Machine-learning estimates, not calculations

According to estimated r2SCAN+rVV10, Ag2F(01-11) on ScNiSb(110) (remark: this method failed a lab check: work of separation) has a work of interfacial separation of 2.37 J/m2. According to estimated r2SCAN+rVV10, PtTe(0001) on ThOS(001) (remark: this method failed a lab check: work of separation) has a work of interfacial separation of 0.35 J/m2.